Surrogate-model predictions for materials that may not exist (not first-principles results)

ML-r²SCAN+U run on SrMnGeO5 in C2/m (remark: without LO-TO splitting) finished: highest phonon wavenumber at q = 0 (without LO–TO splitting) = 793 cm^-1
ML-r²SCAN+rVV10 run on Cu2MgSiSe4 in I-4 (remark: without LO-TO splitting) finished: highest phonon wavenumber at q = 0 (without LO–TO splitting) = 405 cm^-1
ML-r2SCAN run on BaSc2Al2O7 in P63/m (remark: without LO-TO splitting) finished: highest phonon wavenumber at q = 0 (without LO–TO splitting) = 879 cm^-1
ML-r²SCAN+U run on VFeLa2O7 in P-3 (remark: without LO-TO splitting) finished: highest phonon wavenumber at q = 0 (without LO–TO splitting) = 805 cm^-1
ML-r2SCAN run on SrBeSe2 in Pmn21 (remark: without LO-TO splitting) finished: highest phonon wavenumber at q = 0 (without LO–TO splitting) = 571 cm^-1
ML-PBE0 run on PtLaRbO3 in C2/m (remark: without LO-TO splitting) finished: highest phonon wavenumber at q = 0 (without LO–TO splitting) = 685 cm^-1
ML-PBEsol run on TaRhO4 in Pna21 (remark: without LO-TO splitting) finished: highest phonon wavenumber at q = 0 (without LO–TO splitting) = 825 cm^-1
ML-r²SCAN+U+rVV10 run on CrTlMn6O13 in P-1 (remark: without LO-TO splitting) finished: highest phonon wavenumber at q = 0 (without LO–TO splitting) = 692 cm^-1
ML-r2SCAN run on Na2SrMgP2O8 in P-3 (remark: without LO-TO splitting) finished: highest phonon wavenumber at q = 0 (without LO–TO splitting) = 1131 cm^-1
ML-r²SCAN+rVV10 run on Li2CdGeTe4 in I222 (remark: without LO-TO splitting) finished: highest phonon wavenumber at q = 0 (without LO–TO splitting) = 308 cm^-1
ML-PBEsol+U run on IrMgBa3O6 in R-3c (remark: without LO-TO splitting) finished: highest phonon wavenumber at q = 0 (without LO–TO splitting) = 607 cm^-1
ML-r²SCAN+rVV10 run on Bi2PdK2 in Cmcm (remark: without LO-TO splitting) finished: highest phonon wavenumber at q = 0 (without LO–TO splitting) = 183 cm^-1
ML-r2SCAN run on In2Sc2ZrBaO9 in P1 (remark: without LO-TO splitting) finished: highest phonon wavenumber at q = 0 (without LO–TO splitting) = 703 cm^-1
ML-r²SCAN+rVV10 run on La4PSeS2 in P2/m (remark: without LO-TO splitting) finished: highest phonon wavenumber at q = 0 (without LO–TO splitting) = 268 cm^-1
ML-r²SCAN+rVV10 run on MnTeS4 in C2/m (remark: without LO-TO splitting) finished: highest phonon wavenumber at q = 0 (without LO–TO splitting) = 351 cm^-1
ML-r2SCAN run on CsUO2(BO3) in P21/c (remark: without LO-TO splitting) finished: highest phonon wavenumber at q = 0 (without LO–TO splitting) = 1344 cm^-1